Estimated by a model fitted to DFT

ML-predicted r²SCAN+rVV10 gives CuAl(10-1) [C2/m] grown on Y6WO12(10-11) [R-3] (remark: this method failed a lab check: work of separation) an ideal work of separation of 1.9 J/m2.
ML-predicted r²SCAN+rVV10 predicts that Fd-3m HfMo2(100) on P2/c GdTaO4(001) (remark: this method failed a lab check: work of separation) has an ideal work of separation of 2.5 J/m2.